Estimates for ideal, clean interfaces

| compound | theory | remark | work of separation [J/m²] |
|---|---|---|---|
| film of cubic LaMg₂(110) on hexagonal HfB₂(101̄1) | ML-r²SCAN+rVV10 | - | 2.8 |
| film of orthorhombic TiSi(110) on tetragonal BaO₂(001) | ML-r²SCAN+rVV10 | this method failed a lab check: work of separation | 2.8 |
| film of orthorhombic Ir₂Si(001) on monoclinic Cu₆Sn₅(110) | ML-r²SCAN+rVV10 | - | 2.9 |
| film of cubic Ir(111) on cubic BaS(100) | ML-r²SCAN+rVV10 | this method failed a lab check: work of separation | 1.4 |
| film of MAX-phase V₂GaC(0001) on body-centered cubic Nb(110) | ML-r²SCAN+rVV10 | - | 5.1 |
| film of tetragonal TiAl(110) on cubic NbC(100) | ML-r²SCAN+rVV10 | - | 2.6 |
| Fd-3m La2Hf2O7(110) on Pnma GdGaO3(100) | ML-r²SCAN+rVV10 | - | 1.3 |
| P63/mmc Lu(0001) on R-3m NaHF2(11-20) | ML-r²SCAN+rVV10 | this method failed a lab check: work of separation | 1 |
| Be(0001) on calcium hexaboride-structured LaB₆(111) | ML-r²SCAN+rVV10 | this method has passed no lab check, and failed one on pairs that react | 2.2 |
| film of hexagonal Co(101̄0) on rhombohedral HgIn(101̄4) | ML-r²SCAN+rVV10 | - | 2.3 |
| film of orthorhombic ScSi(010) on body-centered cubic Na(100) | ML-r²SCAN+rVV10 | - | 0.7 |
| Rh(111) on B-ended aluminium diboride-structured VB₂(0001) | ML-r²SCAN+rVV10 | this method has passed no lab check, and failed one on pairs that react | 5 |